Values estimated by a neural network for known or invented materials (not first-principles results):

ML-DFT-r2SCAN run on Au2Ru (space group I4/mmm), (103) face finished: work function = 5.1 eV
ML-DFT-r2SCAN run on ZnIF5 (space group P-1), at T = 300 K finished: isotopically pure lattice thermal conductivity = 1.6 W/(m K)